Estimated by a model fitted to DFT

Pt (111)/fluorite-structured CoSi₂ (110) interface
functional: estimated r²SCAN+rVV10
remark: this method has passed no lab check, and failed one on pairs that react
work of separation: 4.4 J/m²

Ir₃Si (101) on a SmSI (0001) substrate
functional: estimated r²SCAN+rVV10
remark: this method failed a lab check: work of separation
work of separation: 0.6 J/m²

Cs (110) on a KSmS₂ (10-14) substrate
functional: estimated r²SCAN+rVV10
remark: this method failed a lab check: work of separation
work of separation: 0.4 J/m²

Fd-3m HfW2(111) on Fd-3m YIr2(111)
functional: estimated r²SCAN+rVV10
work of separation: 6.5 J/m²

P42/nmc ZrO2(001) on P4/nmm PrOBr(001)
functional: estimated r²SCAN+rVV10
work of separation: 0.3 J/m²

Rb₂TeCl₆ (100) on a MgS (100) substrate
functional: estimated r²SCAN+rVV10
work of separation: 0.2 J/m²

Pd₇Se₄ (010) on an YZn (100) substrate
functional: estimated r²SCAN+rVV10
work of separation: 3.8 J/m²

Pt₂Si (101) on a CdSnP₂ (110) substrate
functional: estimated r²SCAN+rVV10
remark: this method failed a lab check: work of separation
work of separation: 1.8 J/m²

Ta (110) on a FeAl₆ (111) substrate
functional: estimated r²SCAN+rVV10
work of separation: 3.8 J/m²

CuAu(101) on Al-ended Ti3AlC2(0001) (312 MAX structure)
functional: estimated r²SCAN+rVV10
remark: this method has passed no lab check, and failed one on pairs that react
work of separation: 2.9 J/m²

TiGe₂ (111) on a Pt₂Ge (10-10) substrate
functional: estimated r²SCAN+rVV10
work of separation: 2.7 J/m²

Cu₁₅Si₄ (110) on a Na₂Se (110) substrate
functional: estimated r²SCAN+rVV10
remark: this method failed a lab check: work of separation
work of separation: 1.3 J/m²

Ti₂O₃ (0001) on a TaB₂ (10-11) substrate
functional: estimated r²SCAN+rVV10
work of separation: 2.1 J/m²

Bi₂Ru₂O₇ (110) on a Cs₂PbCl₆ (110) substrate
functional: estimated r²SCAN+rVV10
remark: this method failed a lab check: work of separation
work of separation: 1 J/m²

TbZn (100) on a CdAs₂O₆ (10-10) substrate
functional: estimated r²SCAN+rVV10
remark: this method failed a lab check: work of separation
work of separation: 5.5 J/m²

TaNi₂ (001) on a Cd (10-10) substrate
functional: estimated r²SCAN+rVV10
work of separation: 3.1 J/m²

CaSb₂O₆ (11-20) on an InF₃ (0001) substrate
functional: estimated r²SCAN+rVV10
work of separation: 1 J/m²

Ni (111)/V-terminated A15-structured V₃Si (111) interface
functional: estimated r²SCAN+rVV10
remark: this method has passed no lab check, and failed one on pairs that react
work of separation: 4.5 J/m²

ThRh₃ (111) on a WC (10-10) substrate
functional: estimated r²SCAN+rVV10
work of separation: 4.2 J/m²

TaB₂ (0001) on a Cs₂GeF₆ (111) substrate
functional: estimated r²SCAN+rVV10
remark: this method failed a lab check: work of separation
work of separation: 0.3 J/m²

P21/m Ir4Si5(100) on I4/mmm In(001)
functional: estimated r²SCAN+rVV10
work of separation: 1.8 J/m²

ZrRu (100) on a Nb₄N₅ (001) substrate
functional: estimated r²SCAN+rVV10
work of separation: 3.5 J/m²

tetragonal BaTiO₃ (100) on a KMgH₃ (100) substrate
functional: estimated r²SCAN+rVV10
work of separation: 1 J/m²

Fm-3m YH2(111) on Pm-3m YMg(100)
functional: estimated r²SCAN+rVV10
work of separation: 1.4 J/m²

Pb₂O₃ (100) on a ZnSe (110) substrate
functional: estimated r²SCAN+rVV10
work of separation: 0.8 J/m²

R32 Ni3Se2(10-11) on Cmc21 BaZnF4(010)
functional: estimated r²SCAN+rVV10
remark: this method failed a lab check: work of separation
work of separation: 0.4 J/m²

ScPtSb (110) on a CuInO₂ (01-12) substrate
functional: estimated r²SCAN+rVV10
work of separation: 1.9 J/m²

Cu₃TaTe₄ (100) on a Ba₂MgWO₆ (100) substrate
functional: estimated r²SCAN+rVV10
work of separation: 1 J/m²

Fm-3m Cu(111) on I4/mmm SnF4(001)
functional: estimated r²SCAN+rVV10
remark: this method failed a lab check: work of separation
work of separation: 0.5 J/m²

cubic SrZrO₃ (100) on a BaZnO₂ (01-12) substrate
functional: estimated r²SCAN+rVV10
work of separation: 1.7 J/m²

RuAl (110) on a SrAgP (10-10) substrate
functional: estimated r²SCAN+rVV10
remark: this method failed a lab check: work of separation
work of separation: 1.7 J/m²

InSb (111)A on an InS (010) substrate
functional: estimated r²SCAN+rVV10
work of separation: 1 J/m²